Surrogate-model predictions

estimated DFT-HSE06 run on wurtzite gallium nitride in P6_3mc, No. 186, Hf-on-Ga substitution neighboring a W-on-Ga substitution finished: binding energy (positive if they attract) (Hf_Ga(+1) + W_Ga(+1) → Hf_Ga–W_Ga(+2)) = -0.21 eV
ML-estimated DFT-HSE06 run on wurtzite zinc oxide in P6_3mc, No. 186, Si-on-Zn substitution neighboring an interstitial Mn atom (remark: shallow levels aren't counted) finished: transition level above valence band (+4/+3) = 0.97 eV
ML-DFT-HSE06 run on A-lanthanum oxide, W-on-La substitution neighboring an interstitial Cu atom finished: binding energy (positive if they attract) (W_La(-1) + Cu_i(-1) → W_La–Cu_i(-2)) = 1.39 eV
ML-predicted DFT-HSE06 run on zinc-blende GaSb in F-43m, Lu on Ga's site next to a vacancy of Sb (remark: shallow levels aren't counted) finished: transition level below conduction band (+1/-1) = 0.43 eV
ML-estimated DFT-HSE06 run on alpha-Al2O3 in R-3c, Fe on Al's site next to Ti on Al's site finished: binding energy (positive if they attract) (Fe_Al(0) + Ti_Al(0) → Fe_Al–Ti_Al(0)) = 0.62 eV
surrogate DFT-HSE06 run on hafnium silicate (HfSiO4) in I4_1/amd, No. 141, Mn-on-Si substitution neighboring a Ta-on-Si substitution (remark: shallow levels aren't counted) finished: transition level above valence band (+3/+2) = 0.33 eV
ML-DFT-HSE06 run on monoclinic HfO2 in P21/c, In on Hf's site next to Se on O's site (remark: shallow levels aren't counted) finished: transition level above valence band (+7/+5) = 0.4 eV
ML-estimated DFT-HSE06 run on 4H-SiC in P63mc, As on Si's site next to interstitial K finished: binding energy (positive if they attract) (As_Si(+1) + K_i(+1) → As_Si–K_i(+2)) = -0.44 eV
surrogate DFT-HSE06 run on zinc-blende SiGe in F-43m, No. 216, interstitial Co atom neighboring an interstitial N atom, ordered alloy phase finished: binding energy (positive if they attract) (Co_i(+1) + N_i(0) → Co_i–N_i(+1)) = 0.61 eV
surrogate DFT-HSE06 run on wurtzite AlN in P63mc, Si on N's site next to Y on Al's site (remark: shallow levels aren't counted) finished: transition level above valence band (+3/+2) = 1.17 eV
ML-estimated DFT-r2SCAN run on rock-salt titanium carbide in Fm-3m, No. 225, diffusion of the Ni_{C}-V_{C} complex finished: migration barrier = 4.22 eV
ML-predicted DFT-r2SCAN run on zinc-blende gallium phosphide in F-43m, No. 216, Be_{i} diffusion, charge state +2 finished: migration barrier = 0.68 eV
estimated DFT-HSE06 run on diamond-cubic silicon in Fd-3m, No. 227, W_{i} diffusion, charge state 0 finished: migration barrier = 2.05 eV
ML-predicted DFT-r2SCAN run on bixbyite scandium oxide in Ia-3, No. 206, Mn_{i} diffusion, charge state +1 finished: migration barrier = 1.15 eV
surrogate DFT-HSE06 run on alpha-tin monoxide in P4/nmm, No. 129, Na-on-Sn substitution neighboring an interstitial Li atom finished: binding energy (positive if they attract) (Fermi level at mid-gap) = 0.4 eV
ML-estimated DFT-HSE06 run on CaF2 in Fm-3m, Cu on Ca's site next to Si on Ca's site finished: binding energy (positive if they attract) (Fermi level at the conduction band's bottom) = 0.08 eV